Crystal & Space group & Method & Saturation magnetization [T] \\
\hline
Ba4Co3IrO12 & Im-3m & ML-DFT-r2SCAN & 0.41 \\
Ti$_3$Ni$_4$TePd$_{24}$ & P321, no. 150 & ML-DFT-r2SCAN & 0.14 \\